Neural-network predictions for possibly hypothetical materials (not first-principles results):

Dy4RhIn (F-43m)
functional: ML-DFT (r2SCAN)
shear modulus: 32.6 GPa

GaPt4Mg5 (P4/mmm, #123)
functional: ML-DFT (r2SCAN)
shear modulus: 44.1 GPa

Cr16V7NbTe32 (Cm, #8)
functional: ML-DFT (r2SCAN)
shear modulus: 28.4 GPa

SnLa4Si3 (Cm, #8)
functional: ML-DFT (r2SCAN)
shear modulus: 39.8 GPa

RuIrSn6 (C2221)
functional: ML-DFT (r2SCAN)
shear modulus: 52 GPa

Hg5Te4Se (R3m, #160)
functional: ML-DFT (r2SCAN)
shear modulus: 13.2 GPa

Cd2CuO3 (P21/c, #14)
functional: ML-r2SCAN+U
shear modulus: 50 GPa

Bi2Sr3Te2S4 (R-3m, #166)
functional: ML-DFT (r2SCAN)
shear modulus: 18.8 GPa

Ag3SbS3 (silver thioantimonite) (P212121, #19)
functional: ML-DFT (r2SCAN)
shear modulus: 9.4 GPa

LiCu2PS4 (Pmn21)
functional: ML-DFT (r2SCAN)
shear modulus: 28.2 GPa

Zr2Ru3Sb2 (R3m)
functional: ML-DFT (r2SCAN)
shear modulus: 92 GPa

PdAg3Cu18V4YBa3 (I-4m2, #119)
functional: ML-DFT (r2SCAN)
shear modulus: 34.1 GPa

AuHg2AgSiSeS4 (P21, #4)
functional: ML-r2SCAN+rVV10
shear modulus: 12.4 GPa

YGdO3 (C2, #5)
functional: ML-DFT (r2SCAN)
shear modulus: 62 GPa

Ni12GaSb3 (P4/mmm)
functional: ML-DFT (r2SCAN)
shear modulus: 82 GPa

HfI2Cl (C2/m)
functional: ML-r2SCAN+D4
shear modulus: 9.0 GPa